A fitted model's guesses for possibly hypothetical materials (not calculations)

According to ML-r²SCAN, Sc₂Mg₂HfCaBa₂ [R3̄m, no. 166] has an electrical resistivity at 300 K of 108 μΩ·cm. According to ML-r²SCAN, Mn$_2$Ni$_3$In [No. 121] has an electrical resistivity at 300 K of 11.1 μΩ·cm. According to ML-r²SCAN, Zr$_6$LiBi$_2$ [No. 11] has an electrical resistivity at 300 K of 114 μΩ·cm. At the ML-r²SCAN level, GdFe$_4$B [No. 191] shows an electrical resistivity at 300 K of 29.7 μΩ·cm.